At the ML-DD-r2SCANH with spin-orbit coupling level, Mg2GaSbN4 (space group Pmn21) shows a predicted VBM–CBM gap of 3.17 eV.
At the ML model of an optimally tuned hybrid with spin-orbit coupling level, PbCuO2Cl (space group Cmcm) shows a predicted VBM–CBM gap of 1.98 eV.
At the ML-HSE06 level, In2Ni2Te2Pd (space group I41/a) shows a predicted VBM–CBM gap of 0.00 eV.
According to ML-HSE06, PdSi26C27 (space group F-43m) has a predicted VBM–CBM gap of 0.42 eV.
According to ML-HSE06, Cd2AuGaS4 (space group I-42m) has a predicted VBM–CBM gap of 1.48 eV.
According to ML-HSE06+D3, titanium osmium molybdenum telluride (Ti8OsMo2Te) (space group P2/c) has a predicted VBM–CBM gap of 0.00 eV.
According to ML-HSE06, titanium chromium arsenide (Ti3Cr5As4) (space group Pm) has a predicted VBM–CBM gap of 0.00 eV.
According to ML-GW (G0W0 from r2SCAN), thulium tin oxide (Tm2SnO5) (space group Cm) (remark: 4f levels left out) has a predicted VBM–CBM gap of 5.09 eV.
According to ML-HSE06, Mg2MnNbO6 (space group P21/m) has a predicted VBM–CBM gap of 2.46 eV.
According to ML-HSE06, Zr3H8INO2 (space group P21/c) has a predicted VBM–CBM gap of 1.45 eV.
At the ML-HSE06 level, BaBSe3 (space group C2/m) shows a predicted VBM–CBM gap of 1.85 eV.
At the ML-HSE06 level, BaAs2S4 (space group P1) shows a predicted VBM–CBM gap of 2.22 eV.
According to ML-HSE06, lanthanum scandium niobium oxide (La3ScNb2O9) (space group Pbcn) has a predicted VBM–CBM gap of 1.68 eV.
According to ML-HSE06, SiON2S2 (space group C2/c) has a predicted VBM–CBM gap of 3.62 eV.
According to ML-HSE06, CsRb3MgF6 (space group R-3c) has a predicted VBM–CBM gap of 7.76 eV.
At the ML-HSE06 level, scandium bismuth iron oxide (ScBi3Fe4O12) (space group Pm) shows a predicted VBM–CBM gap of 3.25 eV.
At the ML-HSE06 level, sodium rhenium fluoride (Na3ReF8) (space group I4/mmm) shows a predicted VBM–CBM gap of 3.08 eV.
At the ML-HSE06 level, cesium rubidium potassium chloride (CsRb2KCl4) (space group P2/m) shows a predicted VBM–CBM gap of 6.22 eV.
According to ML-HSE06+D3, Bi2Te2S (space group R-3m) has a predicted VBM–CBM gap of 0.64 eV.
According to ML-HSE06, NiTaO3 (space group R32) has a predicted VBM–CBM gap of 0.80 eV.
At the ML-GW (G0W0 from r2SCAN) level, K4Nb4SbO6(B2O5)3(BO3) (space group P1) shows a predicted VBM–CBM gap of 5.50 eV.
At the ML-HSE06 level, LiZn2AlSe4 (space group Pmn21) shows a predicted VBM–CBM gap of 3.20 eV.
At the ML-HSE06 level, SnW(PO4)2 (space group C2/m) shows a predicted VBM–CBM gap of 2.05 eV.
According to ML-HSE06, Al2S2Se (space group Cmc21) has a predicted VBM–CBM gap of 3.46 eV.
According to ML-HSE06, C8H10O8P2U (space group P21/c) has a predicted VBM–CBM gap of 3.62 eV.
At the ML-HSE06 level, Ba3ZrSiSnO9 (space group P1) shows a predicted VBM–CBM gap of 5.26 eV.
According to ML-HSE06, Ga(TeO3)(OH) (space group P21/m) has a predicted VBM–CBM gap of 4.79 eV.
At the ML-HSE06 level, H26C20N2O5 (space group I4/mcm) shows a predicted VBM–CBM gap of 4.02 eV.
According to ML-HSE06, Ca3BiI3 (space group I4132) has a predicted VBM–CBM gap of 2.18 eV.
According to ML-HSE06, Ga6Cu3Ag3Se8S4 (space group I-4) has a predicted VBM–CBM gap of 1.49 eV.
At the ML-HSE06 level, CaB2H8 (space group Fddd) shows a predicted VBM–CBM gap of 6.23 eV.
According to ML-HSE06, Th2HfO6 (space group P-3m1) has a predicted VBM–CBM gap of 5.62 eV.